Estimated by a model fitted to DFT

{"compound": "AgAlSe2(110) with a TiSb2(101) overlayer", "method": "ML-predicted r2SCAN+rVV10", "remark": "this method failed a lab check: work of separation", "work of separation [J/m2]": 0.97}
{"compound": "hexagonal ZnS(10-10) [4H polytype] with a c-BN(110) overlayer", "method": "ML-predicted r2SCAN+rVV10", "work of separation [J/m2]": 0.54}
{"compound": "P4/mmm NbIr(110) on Pm-3m HfIr3(100)", "method": "ML-predicted r2SCAN+rVV10", "work of separation [J/m2]": 7.83}
{"compound": "Ga2Te5(100) with an AgInS2(101) overlayer", "method": "ML-predicted r2SCAN+rVV10", "work of separation [J/m2]": 0.39}
{"compound": "I41md TaP(103) on R-3m PtCoO2(01-12)", "method": "ML-predicted r2SCAN+rVV10", "work of separation [J/m2]": 1.9}
{"compound": "BaWO4(101) with a DyH2(110) overlayer", "method": "ML-predicted r2SCAN+rVV10", "remark": "this method failed a lab check: work of separation", "work of separation [J/m2]": 0.82}
{"compound": "BaZnOS(010) with a TaN(10-10) [P-6m2] overlayer", "method": "ML-predicted r2SCAN+rVV10", "remark": "this method failed a lab check: work of separation", "work of separation [J/m2]": 0.41}
{"compound": "CoGe(100) with an YbHg(100) overlayer", "method": "ML-predicted r2SCAN+rVV10", "work of separation [J/m2]": 2.92}